Estimates, from a fitted model

# ML-estimated thermal conductivity [W/(m K)]
Rb₆Se₁₁O₃₆, 1.6
KV₀.₄Fe₀.₆F₃, 2.1
CuAsS₂, 1.8
YbTbO₃, 3.4
Ho₁.₉₅Ni₀.₀₅O₃, 6.8